Approximate values from a learned model

ML-DFT-r2SCAN run on monoclinic Ba-Y-Ag compound Ba₄Y₃Ag₂ (space group C2/m, No. 12) finished: heat of formation = -0.03 eV/atom